Estimated by a model fitted to DFT

estimated r2SCAN+rVV10 run on calcium(111) (Fm-3m)/lanthanum hexaboride (111) (Pm-3m) finished: ideal work of separation (W_sep) = 1.6 J/m2
estimated r2SCAN+rVV10 run on lanthanum phosphide (100) (Fm-3m)/indium phosphide (100) (F-43m) finished: ideal work of separation (W_sep) = 1.3 J/m2
estimated r2SCAN+rVV10 run on LaMg3(110) (Fm-3m)/zirconium dodecaboride (100) (Fm-3m) finished: ideal work of separation (W_sep) = 2.9 J/m2
estimated r2SCAN+rVV10 run on platinum silicide (011) (Pnma)/molybdenum(100) (Im-3m) finished: ideal work of separation (W_sep) = 4.4 J/m2
estimated r2SCAN+rVV10 run on thulium(0001) (P6_3/mmc)/Fe3Al2Si4(001) (Cmcm) finished: ideal work of separation (W_sep) = 3.9 J/m2
estimated r2SCAN+rVV10 run on C2/m Lu2Si2O7(010) on Pnma BaCl2(100) finished: ideal work of separation (W_sep) = 0.7 J/m2
estimated r2SCAN+rVV10 run on Y5Ge3(0001) (P6_3/mcm)/carbon(0001) (P6_3/mmc) finished: ideal work of separation (W_sep) = 1 J/m2
estimated r2SCAN+rVV10 run on interface between lead(111) and dimolybdenum nitride (100) (anti-anatase structure) (remark: this method has passed no lab check, and failed one on pairs that react) finished: separation work = 1.7 J/m2
estimated r2SCAN+rVV10 run on Ta2Ni(211) (I4/mcm)/dimolybdenum nitride (101) (I4_1/amd) finished: ideal work of separation (W_sep) = 5.8 J/m2
estimated r2SCAN+rVV10 run on aluminum arsenide (110) (F-43m)/silver zinc tin sulfide (103) (I-42m) finished: ideal work of separation (W_sep) = 1.1 J/m2
estimated r2SCAN+rVV10 run on ruthenium dioxide (101) (P4_2/mnm)/cuprous oxide (110) (Pn-3m) (remark: this method failed a lab check: work of separation) finished: ideal work of separation (W_sep) = 1.4 J/m2
estimated r2SCAN+rVV10 run on bismuth metasilicate (100) (Cmc2_1)/calcium pyrotantalate (100) (Fd-3m) finished: ideal work of separation (W_sep) = 2.2 J/m2
estimated r2SCAN+rVV10 run on tungsten carbide (10-11) (P-6m2)/thorium(IV) nitride (01-15) (R-3m) (remark: this method failed a lab check: work of separation) finished: ideal work of separation (W_sep) = 2.7 J/m2
estimated r2SCAN+rVV10 run on Ta2Se(001) (P4/nmm)/copper aluminum ditelluride (110) (I-42d) (remark: this method failed a lab check: work of separation) finished: ideal work of separation (W_sep) = 0.3 J/m2
estimated r2SCAN+rVV10 run on silica(001) (P4_12_12)/gadolinium vanadate (110) (I4_1/amd) finished: ideal work of separation (W_sep) = 2.1 J/m2
estimated r2SCAN+rVV10 run on HoMg(110) (Pm-3m)/Co2Al9(001) (P2_1/c) finished: ideal work of separation (W_sep) = 2.6 J/m2